Pd6Cu2Ge in C2/m
functional: ML-r2SCAN
heat of formation: -0.23 eV per atom

Ti4Ta2Pd3 in C2/m
functional: ML-r2SCAN
heat of formation: -0.30 eV per atom

CsRb₂₁Na₂Au₂₄ in Pm
functional: ML-PBEsol
heat of formation: -0.21 eV per atom

HfZr3Cr12P16 in P3m1
functional: ML-r2SCAN
heat of formation: -0.76 eV per atom